hexagonal zirconium(10-11)/tetragonal tin monoxide (001)
functional: ML-r²SCAN+rVV10
remark: this method failed a lab check
interfacial work of separation: 1.54 J/m2

Pd5As3 in I-43m, (110) surface
functional: ML-r²SCAN
work function φ: 4.84 eV